Surrogate-model predictions

crystal; theory; remark; result
Fm-3m CrN(100) on P-4m2 CdZnTe2(100) [zincblende (110)]; ML-r2SCAN+rVV10; -; ideal work of separation (W_sep) 0.54 J/m2
film of cubic SrMg(110) on L10 NbIr(100); ML-r2SCAN+rVV10; -; ideal work of separation (W_sep) 2.93 J/m2
film of orthorhombic Cu2SnTe3(010) on orthorhombic GeS(100); ML-r2SCAN+rVV10; this method failed a lab check: work of separation; ideal work of separation (W_sep) 0.3 J/m2
P-3m1 HfTe2(0001) on P42/nmc Nb4O5(201); ML-r2SCAN+rVV10; -; ideal work of separation (W_sep) 0.7 J/m2
film of monoclinic Pt3Si(11-1) on rhombohedral CrBr3(0001); ML-r2SCAN+rVV10; this method failed a lab check: work of separation; ideal work of separation (W_sep) 0.46 J/m2
Cu(001) on top of LiYF4(101); ML-r2SCAN+rVV10; this method failed a lab check: a work of adhesion's change between two substrates; separation work 0.48 J/m2
film of rock-salt NdTe(100) on tetragonal Nb3Si(100); ML-r2SCAN+rVV10; -; ideal work of separation (W_sep) 1.99 J/m2
film of hexagonal C(0001) on pyrite-type PdAs2(111); ML-r2SCAN+rVV10; -; ideal work of separation (W_sep) 0.46 J/m2